{"formula": "Si2Cu4MgAl", "sg": "P-3m1", "xc": "ML-DFT-r2SCAN", "lowest plasmon [eV]": 16.4}
{"formula": "Al5Zn6", "sg": "C2/m", "xc": "ML-DFT-r2SCAN", "lowest plasmon [eV]": 13.9}
{"formula": "Pt4Al4LaBa3", "sg": "I4/m", "xc": "ML-DFT-r2SCAN", "lowest plasmon [eV]": 11.0}
{"formula": "FeCu3La2Ge4", "sg": "P-4m2", "xc": "ML-DFT-r2SCAN", "lowest plasmon [eV]": 14.7}
{"formula": "SnInRhCa", "sg": "Amm2", "xc": "ML-DFT-r2SCAN", "lowest plasmon [eV]": 12.9}
{"formula": "Sc5TaGa3SbW", "sg": "Cm", "xc": "ML-DFT-r2SCAN", "lowest plasmon [eV]": 15.9}
{"formula": "In3Zn2V5Sr", "sg": "P-4m2", "xc": "ML-DFT-r2SCAN", "lowest plasmon [eV]": 13.3}
{"formula": "Rh3USi", "sg": "Pm-3m", "xc": "ML-DFT-r2SCAN", "lowest plasmon [eV]": 15.9}
{"formula": "Fe4Rh3O10", "sg": "I4/mmm", "xc": "ML-DFT-r2SCAN", "lowest plasmon [eV]": 6.0}
{"formula": "Au4IrYSi2", "sg": "P4/mmm", "xc": "ML-DFT-r2SCAN", "lowest plasmon [eV]": 14.1}
{"formula": "Ir2Ti2La", "sg": "I4/mmm", "xc": "ML-DFT-r2SCAN", "lowest plasmon [eV]": 12.3}
{"formula": "Sn8ScY3", "sg": "Cmmm", "xc": "ML-DFT-r2SCAN", "lowest plasmon [eV]": 14.0}
{"formula": "Zn5Rh", "sg": "Cmmm", "xc": "ML-DFT-r2SCAN", "lowest plasmon [eV]": 14.1}
{"formula": "TlYGeSe", "sg": "R3m", "xc": "ML-DFT-r2SCAN", "lowest plasmon [eV]": 13.6}
{"formula": "VNb4Ta2C6", "sg": "Cmmm", "xc": "ML-DFT-r2SCAN", "lowest plasmon [eV]": 23.2}
{"formula": "Ir4NbHf5", "sg": "P4/mmm", "xc": "ML-DFT-r2SCAN", "lowest plasmon [eV]": 14.6}
{"formula": "Zr4SrB4", "sg": "P4_2/n", "xc": "ML-DFT-r2SCAN", "lowest plasmon [eV]": 16.4}
{"formula": "GaNi4Y2Ge3", "sg": "Cmcm", "xc": "ML-DFT-r2SCAN", "lowest plasmon [eV]": 16.1}
{"formula": "RhRuNi2O8", "sg": "P3", "xc": "ML-r2SCAN+U", "lowest plasmon [eV]": 10.1}
{"formula": "LaPd9Ga2", "sg": "P4/mmm", "xc": "ML-DFT-r2SCAN", "lowest plasmon [eV]": 11.3}
{"formula": "Sn2Ir2Ba", "sg": "Pmmn", "xc": "ML-DFT-r2SCAN", "lowest plasmon [eV]": 12.3}
{"formula": "Sn2MgCa", "sg": "P4/mmm", "xc": "ML-DFT-r2SCAN", "lowest plasmon [eV]": 12.7}
{"formula": "La3TlBr3", "sg": "Pm-3m", "xc": "ML-r2SCAN+rVV10", "lowest plasmon [eV]": 9.7}
{"formula": "Mg4FeIn3", "sg": "P4/mmm", "xc": "ML-DFT-r2SCAN", "lowest plasmon [eV]": 11.9}